Estimated by a model fitted to DFT

cubic BaNbO3(110) covered by orthorhombic Nb3B4(001) by ML-r2SCAN+rVV10 -> work of separation (WoS) 2.46 J/m^2
hexagonal Zn(0001) covered by cubic Mo3Ga(110) by ML-r2SCAN+rVV10 -> work of separation (WoS) 3.89 J/m^2
monoclinic Sc2Si2O7(110) covered by fcc Pd(110) by ML-r2SCAN+rVV10 (remark: this method failed a lab check: work of separation) -> work of separation (WoS) 1.02 J/m^2
R-3 NiTiO3(0001) on P-3m1 SrMg2Bi2(0001) by ML-r2SCAN+rVV10 -> work of separation (WoS) 1.98 J/m^2
tetragonal CuInSe2(101) covered by α-Pa(110) by ML-r2SCAN+rVV10 (remark: this method failed a lab check: work of separation) -> work of separation (WoS) 2.62 J/m^2
cubic K2PtCl6(100) covered by cubic ZrRu(100) by ML-r2SCAN+rVV10 (remark: this method failed a lab check: work of separation) -> work of separation (WoS) 2.41 J/m^2
P4/mmm FePt(001) on P63/mmc WSe2(0001) by ML-r2SCAN+rVV10 (remark: this method failed a lab check: work of separation) -> work of separation (WoS) 1.3 J/m^2
film of Zn(0001) on LaPO4(001) by ML-r2SCAN+rVV10 (remark: this method failed a lab check: a work of adhesion's change between two substrates) -> interfacial cleavage energy 0.45 J/m^2
β-Mo2N(001) covered by cubic Ca(100) by ML-r2SCAN+rVV10 -> work of separation (WoS) 1.86 J/m^2
cubic Rb2SnCl6(110) covered by cubic V3Sn(110) by ML-r2SCAN+rVV10 (remark: this method failed a lab check: work of separation) -> work of separation (WoS) 1.82 J/m^2
cubic YB12(111) covered by cubic SrPd2(111) by ML-r2SCAN+rVV10 -> work of separation (WoS) 3.47 J/m^2
tetragonal CaO2(001) covered by tetragonal SnO2(100) by ML-r2SCAN+rVV10 -> work of separation (WoS) 0.77 J/m^2